Properties predicted by machine learning for real and hypothetical materials.

[ML-r2SCAN with HSE06 band edges] Ag2BeSiSe4 (I-4), Nb-for-Si substitution (remark: further charges may be stable): trap level Et − Ev (0/+1) = 1.06 eV
[ML-r2SCAN on a learned potential's paths] Ti2N (dititanium nitride) (I41/a), Ti vacancy (Vac_Ti) diffusion, path: the easiest: activation energy for migration = 2.11 eV
[an ML model of a dielectric-dependent hybrid + spin-orbit coupling] junction between Ba0.5Pb0.5HfO3 and Sr0.5Pb0.5Sn0.25Ti0.75O3 grown on Ba0.5Pb0.5ZrO3(001) (remark: this method failed a lab check): conduction band offset ΔEc (positive if lower in Ba0.5Pb0.5HfO3) = -1.41 eV
[ML-r2SCAN+rVV10] SiGeTe2Se2 (Pbcm): shear modulus = 9.1 GPa
[ML-r2SCAN] NiBr2 (nickel(II) bromide) (Pbcn): E_form = -0.65 eV/atom
[ML-r2SCAN] Ti5TaC3 (P-3m1): ρ(300 K) = 43.2 μΩ cm
[ML-r2SCAN with HSE06's shift] non-crystalline (TiO2)0.395(SiO2)0.37(P2O5)0.167(Ga2O3)0.068 (remark: a learned potential made the glass; this method failed a lab check): predicted Eg (Tauc) = 4.47 eV
[ML-r2SCAN+D3] non-crystalline Ge19Si11Te65Se5 (at.%) (remark: a learned potential made the glass): energy of formation = 0.02 eV/atom